Machine-learning estimates, not calculations

compound & symmetry & system & functional & remark & result \\
\hline
sapphire (alumina) & - & As–Si complex ($\mathrm{As_{Al}}$–$\mathrm{Si_{O}}$) & surrogate HSE06 & shallow levels aren't counted & transition level above valence band (+6/+4) 1.45 eV \\
4H-silicon carbide & - & Pd–Pd complex ($\mathrm{Pd_{C}}$–$\mathrm{Pd_{Si}}$) & surrogate HSE06 & shallow levels aren't counted & transition level above valence band (-1/-2) 2.42 eV \\
HfO2 & Pca21 & Mg on Hf's site next to interstitial Ni & ML-estimated HSE06 & - & binding energy (positive if they attract) (Mg_Hf(0) + Ni_i(+3) → Mg_Hf–Ni_i(+3)) 1.78 eV \\
B4 zinc oxide & - & Se–Sn complex ($\mathrm{Se_{O}}$–$\mathrm{Sn_{Zn}}$) & ML-estimated HSE06 & - & binding energy (positive if they attract) (Fermi level at mid-gap) 0 eV \\